Machine-learning estimates.

ML-r2SCAN run on Ta₅B₆/6H-SiC(0001) contact finished: interfacial energy per unit area (γ_int) = 2.39 J m⁻²
ML-r2SCAN run on MoIr₃/ZnS(001) contact finished: interfacial energy per unit area (γ_int) = 1.94 J m⁻²